These calculated values have been blurred a little, so none is exact

Calculations on a complex of In-site Be and In-site Be in zinc blende InP in F-43m with approximate HSE06 hybrid DFT (remark: the host may rearrange around Be_In–Be_In(0)) yield a (0/2−) charge transition level above the VBM of 0.92 eV.

With approximate HSE06 hybrid DFT, we obtain for a complex of Si-site P and Si-site Zr in α-quartz SiO2 in P3_221 (remark: the host may rearrange around P_Si–Zr_Si(-1)) a (+/−) charge transition level above the VBM of 6.01 eV.

With approximate HSE06 hybrid DFT, we obtain for a complex of F in an interstitial position and H in an interstitial position in monoclinic ZrO2 (remark: F_i–H_i can rearrange into a lower defect) a (+/0) charge transition level above the VBM of 0.43 eV.

Calculations on a complex of Al-site Si and an O monovacancy in sapphire (Al2O3) with approximate HSE06 hybrid DFT (remark: Si_Al–v_O can rearrange into a lower defect) yield a (2+/+) charge transition level above the VBM of 3.15 eV.

Calculations on a complex of B-site Be and a B monovacancy in cubic BAs with approximate HSE06 hybrid DFT yield a (0/−) charge transition level above the VBM of 0.36 eV.

Calculations on a zinc divacancy in monoclinic InGaZnO4 in P2/m (ordered alloy) with approximate HSE06 hybrid DFT (remark: v_Zn–v_Zn(-4) may not be converged; v_Zn–v_Zn can rearrange into a lower defect) yield a (3−/4−) charge transition level above the VBM of 1.91 eV.

With approximate HSE06 hybrid DFT, we obtain for a complex of As-site O and an As monovacancy in cubic AlAs (remark: the host may rearrange around O_As–v_As(+2); the host may rearrange around O_As–v_As(+1); O_As–v_As can rearrange into a lower defect) a (2+/+) charge transition level above the VBM of 0.9 eV.

Calculations on a complex of Hf-site Ti and Hf-site Zr in baddeleyite-type HfO2 with approximate HSE06 hybrid DFT yield a (+/0) charge transition level above the VBM of 0.05 eV.

Calculations on a complex of a Si-on-C antisite defect and Si-site vanadium in 4H-SiC with approximate HSE06 hybrid DFT yield a (0/−) charge transition level above the VBM of 2.24 eV.

Calculations on a complex of a substitutional C dopant and Na in an interstitial position in c-Si with approximate HSE06 hybrid DFT (remark: the host may rearrange around C_Si–Na_i(-1)) yield a (+/−) charge transition level above the VBM of 0.93 eV.

Calculations on a complex of S-site N and a W monovacancy in tungstenite (WS2) in P6_3/mmc with approximate HSE06 hybrid DFT yield a (0/−) charge transition level above the VBM of -0.14 eV.

With approximate HSE06 hybrid DFT, we obtain for a complex of Ga-site Cd and a Ga monovacancy in wurtzite GaN (remark: Cd_Ga–v_Ga can rearrange into a lower defect) a (2−/3−) charge transition level above the VBM of 2.39 eV.

Calculations on a complex of Sn-site In and Sn-site Nb in cassiterite (SnO2) with approximate HSE06 hybrid DFT yield a (+/0) charge transition level above the VBM of 0.85 eV.

With approximate HSE06 hybrid DFT, we obtain for a complex of Be-site Li and Be-site Li in bromellite (BeO) a (0/−) charge transition level above the VBM of 0.84 eV.

With approximate HSE06 hybrid DFT, we obtain for a complex of a substitutional As dopant and H in an interstitial position in cubic C in Fd-3m (remark: As_C–H_i(+2) is lower with its parts further apart) a (2+/+) charge transition level above the VBM of 0.74 eV.

With approximate HSE06 hybrid DFT, we obtain for a complex of Hf-site La and a Si-on-Hf antisite defect in tetragonal HfSiO4 in I4_1/amd a (2−/3−) charge transition level above the VBM of 5.88 eV.